Neural-network predictions for real and hypothetical materials.

Compound & Space group & Case & Theory & Surface energy [J/m2] \\
\hline
Sr$_3$As$_2$S$_6$(01-12) surface & No. 161 & - & ML-r2SCAN+rVV10 & 0.53 \\
Sc$_3$S$_3$P(113) surface & No. 12 & - & ML-r2SCAN+rVV10 & 0.78 \\
FePd$_6$Al(100) surface & No. 65 & - & ML-r2SCAN+rVV10 & 2.05 \\
ZnHg2Te3 & Cc & (010) surface & ML-r²SCAN & 0.19 \\